Formula, Space group, Theory, DOS(EF) (with SOC) [per eV per atom]
RuAu₅Zn₆, Cmmm, ML-r2SCAN, 0.317